{"formula": "TiLu₂N₂", "sg": "P3̄m1, #164", "case": "(0001) surface", "xc": "ML-r²SCAN+rVV10", "E_vac − E_F [eV]": 4.3}
{"formula": "Sc₂TeS₂", "sg": "Immm, #71", "xc": "ML-r²SCAN+rVV10", "K_0 [GPa]": 56}
{"formula": "Pd₁₆As₃", "sg": "C2/c, #15", "xc": "ML-r2SCAN", "E_f [eV per atom]": -0.2}
{"formula": "a-Ge₆Sb₄₁S₅₃", "xc": "an ML model of a learned potential", "density [g/cc]": 4.1}
{"formula": "Bi₂In₂TeSe₂S₃", "sg": "P2₁/c, #14", "case": "300 K", "xc": "ML-r²SCAN+rVV10", "isotopically pure lattice thermal conductivity [W m⁻¹ K⁻¹]": 1.0}
{"formula": "La17Bi6ScO36", "sg": "P1", "xc": "ML-r2SCAN", "conduction-band effective mass [m_0]": 2.2}
{"formula": "Hf₄Ta₆Sr₃O₂₆", "sg": "P6̄2m, #189", "xc": "ML-HSE06", "clamped-ion dielectric permittivity ε(∞)": 4.2}
{"formula": "amorphous Ga39W25Zn24In12 oxide", "xc": "ML-r2SCAN", "remark": "a learned potential made the glass", "static dielectric constant": 12}
{"formula": "tetragonal CuAlSe₂(110) on zircon-type CaCrO₄(100)", "xc": "ML-r²SCAN+rVV10 with HSE06 band edges", "valence band offset (film relative to the substrate) [eV]": 2.9}
{"formula": "Hf4MnCo7Bi4", "sg": "R32", "xc": "ML-r²SCAN+rVV10", "free-carrier plasma frequency [eV]": 2.1}
{"formula": "Ba8LaNdAs2O16", "sg": "Cmmm", "xc": "ML-r2SCAN", "conduction-band effective mass [m_0]": 0.7}
{"formula": "SrBa₆I₁₄", "sg": "R3̄, #148", "xc": "ML-r2SCAN", "estimated VBM–CBM gap [eV]": 4.2}
{"formula": "Y₂La₄O₉", "sg": "C2/m, #12", "case": "point defect Yᵢ", "xc": "ML-HSE06", "remark": "further charges may be stable", "(0/-1) CTL above the VBM [eV]": 5.0}
{"formula": "Cu₃SeS₃Cl", "sg": "R3m, #160", "xc": "ML-r2SCAN", "clamped-ion dielectric permittivity ε(∞)": 9}
{"formula": "Rh₅V₄Si", "sg": "P4/mmm, #123", "xc": "ML-r2SCAN", "estimated VBM–CBM gap [eV]": 0.0}
{"formula": "In₂Au₃Ca", "sg": "P6/mmm, #191", "case": "(112̄1) surface", "xc": "ML-r2SCAN", "E_vac − E_F [eV]": 4.0}
{"formula": "In₉Mg₆Ca₁₈Ba", "sg": "R3m, #160", "xc": "ML-r2SCAN", "free-carrier plasma frequency [eV]": 1.5}
{"formula": "InNi on amorphous SiO2", "xc": "ML-r2SCAN", "remark": "a learned potential made the glass; this method failed a lab check", "effective work function of the metal on the dielectric [eV]": 4.1}
{"formula": "In₂Ba₂GeP₂N₈", "sg": "Pmn2₁, #31", "xc": "ML-r²SCAN+rVV10", "K_0 [GPa]": 126}
{"formula": "CdZnSc₄O₈", "sg": "P4, #75", "xc": "ML-r2SCAN", "static relative permittivity": 16}
{"formula": "ZnSe(001) covered by NbZn₃", "xc": "ML-r2SCAN", "energy per unit interface area [J/m^2]": 1.0}
{"formula": "SnTb₂H₃", "sg": "Cmcm, #63", "xc": "ML-r2SCAN", "intrinsic resistivity at 300 K [μΩ cm]": 33}
{"formula": "HgMg₂Se₃", "sg": "Cc, #9", "case": "point defect La_Hg", "xc": "ML-r²SCAN+rVV10 with HSE06 band edges", "remark": "further charges may be stable", "(+1/0) CTL above the VBM [eV]": 2.2}
{"formula": "Zr2TiCo4NiSb2As2", "sg": "P1", "case": "Co vacancy, in the growth that favours it most", "xc": "ML-r²SCAN with HSE06 band edges", "remark": "further charges may be stable", "defect formation energy with E_F halfway between the VBM and CBM [eV]": 0.6}
{"formula": "PbEu₂Ca₉O₁₂", "sg": "R3̄m, #166", "xc": "ML-r²SCAN+rVV10", "estimated VBM–CBM gap [eV]": 0.0}
{"formula": "LiNbO₃(112̄0) (lithium niobate structure) covered by Au(001)", "xc": "ML-r²SCAN+rVV10", "remark": "this method failed a lab check", "ideal work of separation [J/m^2]": 0.6}
{"formula": "In₀.₁₂₅Ga₀.₈₇₅As₀.₁₈₇₅Sb₀.₈₁₂₅–AlₓGa₁₋ₓAs (x = 0.9375) heterointerface (substrate: GaAs(001))", "xc": "ML-HSE06 + SOC", "remark": "this method failed a lab check", "conduction band offset (second layer relative to the first layer) [eV]": 0.0}
{"formula": "Pt₃Zn₃Ti₂O₁₂", "sg": "P6₃cm, #185", "xc": "ML-r²SCAN+U", "conduction-band effective mass [m_0]": 2.6}
{"formula": "Nb₅W₂", "sg": "P4/mbm, #127", "xc": "ML-r2SCAN", "remark": "without LO-TO splitting", "highest phonon wavenumber at q = 0 (without LO–TO splitting) [1/cm]": 240}
{"formula": "AlTi₄C₂P", "sg": "Cmmm, #65", "xc": "ML-r2SCAN", "free-carrier plasma frequency [eV]": 3.0}
{"formula": "Ba₂Zr₂CoSi₂Rh", "sg": "P3m1, #156", "xc": "ML-r2SCAN", "E_f [eV per atom]": -0.6}
{"formula": "MgBaO₂", "sg": "P3₁21, #152", "case": "point defect Niᵢ", "xc": "an ML model of the study of a defect (r²SCAN, against HSE06's band edges)", "remark": "further charges may be stable", "defect formation energy for a midgap Fermi level, minimized over the allowed atomic chemical potentials [eV]": 2.2}